Surrogate-model predictions

According to estimated HSE06, Al at a C site paired with a H_i interstitial in 4H-SiC has a E_B (neutral) of 2.7 eV.

At the surrogate HSE06 level, Ba substituting for Ga and substitutional Ca on the Ga site on neighbouring sites in wurtzite GaN (remark: shallow levels aren't counted) shows a transition level above valence band (0/-1) of 1.06 eV.

According to ML-predicted HSE06, Be on Hf's site next to Lu on Hf's site in HfZrO4 (space group Pc) (an ordered alloy) (remark: shallow levels aren't counted) has a location of ε(0/-1) above the valence band edge of 1.02 eV.

According to estimated HSE06, a nearest-neighbor pair of S replacing a N atom and a La_Al substitution in wurtzite AlN has an energy released by the reaction La_Al(+1) + S_N(+1) → La_Al–S_N(+2) of -0.26 eV.

According to surrogate HSE06, Ag on Si's site next to N on Si's site in diamond cubic Si (space group Fd-3m) has a binding energy of the +1 complex of 1.61 eV.

At the estimated HSE06 level, a single Mo atom replacing Hf directly beside substitutional La on the Hf site in polar orthorhombic HfO2 (space group Pca21) (remark: shallow levels aren't counted) shows a (+1/0) level measured from the valence band maximum of 2.92 eV.

According to ML-HSE06, Te substituting for S directly beside the Zn vacancy in zinc-blende ZnS (space group F-43m) has a binding energy of the neutral pair of 1.7 eV.

According to ML-estimated HSE06, interstitial Be paired with C substituting for Ca at nearest-neighbour distance in cubic CaF2 has a binding energy (positive if they attract) (between neutral defects) of 4.2 eV.

According to ML-predicted HSE06, the K-on-Ga substitution paired with a single O atom replacing Sb at nearest-neighbour distance in zinc-blende GaSb (space group F-43m) has a defect-pair binding energy for K_Ga(-2) + O_Sb(+1) → K_Ga–O_Sb(-1) of 1.99 eV.

At the ML-estimated HSE06 level, C substituting for Al as a nearest neighbour of one O atom in place of a host Al atom in α-Al2O3 shows a binding energy (attraction positive) for C_Al(+1) + O_Al(-1) → C_Al–O_Al(0) of 2.55 eV.

At the ML-predicted HSE06 level, a complex of substitutional Sn on the In sublattice and Sr on the Ga site in InGaZnO4 (space group P2/m) (an ordered alloy) shows a binding energy (attraction positive) for Sn_In(+1) + Sr_Ga(+1) → Sn_In–Sr_Ga(+2) of -0.09 eV.

At the ML-predicted HSE06 level, the 1NN complex of Fe at an interstitial site with an extra H atom between lattice sites in cubic Y2O3 (space group Ia-3) (remark: shallow levels aren't counted) shows a +3/+2 thermodynamic level (from VBM) of 1.85 eV.